Estimated by a model fitted to DFT

zinc-blende CdTe, F_Te substitutional defect in the first coordination shell of C on the Te sublattice by ML-predicted HSE06 -> Fermi-level-dependent binding energy at the conduction band's bottom 0.61 eV
α-quartz SiO2 in P3221, O interstitial beside C substituting for O by ML-predicted HSE06 -> neutral binding energy 4.55 eV
θ-Al2O3, B on Al's site next to interstitial F by estimated HSE06 (remark: shallow levels aren't counted) -> +1/0 level relative to the VBM 0.96 eV
h-BN in P63/mmc, C_N-K_i pair by ML-predicted HSE06 (remark: shallow levels aren't counted) -> location of ε(+1/0) above the valence band edge 1.13 eV
4H-SiC, Be substituting for Si paired with Zn on the Si site by surrogate HSE06 -> complex binding energy, Be_Si(-1) + Zn_Si(-2) → Be_Si–Zn_Si(-3) -0.54 eV
ZnSe in F-43m, Pd atom at an interstitial site [+1], zinc-blende by ML-estimated r2SCAN -> activation energy for migration 0.24 eV
HfZrO4 in Pc, nearest-neighbour configuration of an interstitial Be atom and one Na atom in place of a host Hf atom, an ordered alloy by surrogate HSE06 (remark: shallow levels aren't counted) -> transition level below conduction band (+1/-1) 4.48 eV
hafnon, HfSiO4, substitutional Ge on the Hf site paired with Na on the Si sublattice at nearest-neighbour distance by ML-estimated HSE06 -> binding energy of the -2 complex 1.21 eV